The following values are all machine-learning estimates of the named functional's results, rather than calculations or measurements. Some random noise has been added.

Surrogate HSE06 pair binding energy (energy of the isolated neutral defects minus that of the neutral pair) for the nearest-neighbour configuration of interstitial F and interstitial Cl in zinc-blende GaP: 1.3 eV.
For the Y3Si5/Ge(001) interface with one Ta atom in an interstitial position (remark: an idealized interface), the interfacial segregation energy at the surrogate r2SCAN level of theory is -3.08 eV.
Our surrogate HSE06 estimate of the pair stabilization energy (energy saved by combining two neutral defects into a neutral complex) for orthorhombic Si2N2O with the Zr_i defect sitting right next to interstitial Ni is about 2.4 eV.
The short answer is that the surrogate r2SCAN+rVV10 film-substrate work of separation (including relaxation, with the impurity remaining on the surface where it is more stable) for Fe(110) bonded to Pt-ended delafossite-type PtCoO2(0001) with O at an areal density of 4.4 nm^-2 in between (remark: this method has passed no lab check, and failed one on pairs that react) is about 4.16 J/m².
The surrogate HSE06 prediction for the interstitial binding energy (relative to the existing neutral cluster and a distant neutral interstitial, positive if bound) of the F_i defect trapped by a monovacancy with three Be substituted in its first shell in Si is about 3.64 eV.
If you need the minimum segregation energy (interface minus semiconductor interior, at the most favourable site) for the Al_Si substitutional defect sitting between the Ti3Ga film and the Si(111) surface (remark: an idealized interface), surrogate r2SCAN gives about -1.41 eV.
Our surrogate r2SCAN estimate of the bulk-to-interface transfer energy (dopant energy at the best interface site minus that in the semiconductor) for interstitial Mn at the junction of ZrGe2 and Si(001) (remark: an idealized interface) is -2.1 eV.
